Estimates, from a fitted model

ML-estimated room-temperature thermal conductivity [W/m·K]
Cu3NbS3.75Se0.25, 3.34
Y2CO5, 3.32
Ir(SeO3)2, 3.81
YPdSn, 15.6
Zn2Ge, 21.4
Li2Tl3Cr5Se12, 0.89
Sc4BiSe2, 2.20
Ba6Ga2GeSe11, 0.69
YbLuZnMnO6, 2.15
InGeSe3, 1.47
Cu3NbS3.82Pt0.18, 3.52
SrMg2P2, 6.9
GeAl2ZnS6, 1.96
SrY0.92Bi0.08F5, 1.88
Ca3Ga2Sb4, 1.68
Mg2Sb2O5, 3.48
Pr0.4165Dy0.0735Sm0.21Ca0.3CoO3, 2.98
VErTe3, 1.03
BaGd2SeO7, 1.39
Ce2Ta2PdS10, 1.45
GaYbO3, 6.0
TiMo2S6, 9.5
Hg0.8Ni0.2F2, 1.04
K2TiGe2.4Si0.6O9 [P-3c1, No. 165], 1.86